Estimates, from a fitted model

Columns: ML-estimated static relative permittivity; ML-estimated high-frequency dielectric constant; ML-estimated volume per atom [Å³]; ML-estimated fundamental band gap [electron volts]; ML-estimated highest zone-centre phonon frequency [cm⁻¹]
GeC (germanium carbide), 10.1, 7.3, 11.92, 2.58, 772
Sr2LaTaO6, 29.4, 4.12, 14.90, 4.58, 759
CdPH5O6, 7.0, 2.57, 9.52, 5.51, 3327
Sr(ClO3)2 (strontium chlorate), 5.8, 2.52, 15.37, 7.41, 1035
Ba2MgC6N6S6 (#148), 6.8, 3.58, 19.10, 4.62, 1863
AgTa0.38Nb0.62O3, 382, 6.0, 12.20, 2.75, 809
GaO4, 6.8, 3.13, 11.67, 3.59, 1064
KTl2Cl3, 17.5, 3.66, 31.0, 3.82, 139
Be0.16Cu0.84O, 9.1, 6.1, 10.52, 1.62, 757
Mn2Os3O8, 14.2, 8.9, 11.22, 0.71, 687
LiTaZnO4 (P4322), 14.2, 3.81, 11.05, 4.31, 804
SrLa2WSe7 (P21/c), 19.5, 8.4, 26.4, 1.11, 268
NiGeO3, 10.0, 3.89, 9.82, 3.77, 744
RbAg5HgS4, 13.9, 6.9, 22.4, 1.30, 312
YbNdO3, 23.2, 4.06, 14.14, 4.03, 602
Nd3AlO6, 15.9, 3.82, 14.55, 5.47, 710
Pd0.25Pt0.75I4, 9.8, 11.1, 35.2, 0.66, 193
Ca2Ta2Cu2TeO12, 19.1, 4.25, 12.03, 2.32, 852
PbWS4, 29.2, 8.5, 23.5, 1.85, 489
Ca2ZnGe2S7, 10.8, 4.99, 22.7, 3.12, 448
NaBiMoWO8, 25.8, 4.87, 13.52, 3.03, 952
ZnAlSiO4(OH), 7.5, 2.81, 9.67, 6.51, 2017
DyFeS3, 20.2, 9.6, 19.12, 0.80, 363
Cr2As4O13, 8.1, 3.50, 11.96, 2.97, 920